Estimates for ideal, clean interfaces

[ML-r2SCAN+rVV10] Pm-3m Ni3Si(110) deposited on Pm-3m HoTl(110): ideal work of separation (W_sep) = 3.45 J/m²
[ML-r2SCAN+rVV10] Pnma ZrGe(001) deposited on Fd-3m Ge(111) (remark: this method failed a lab check: work of separation): ideal work of separation (W_sep) = 2.29 J/m²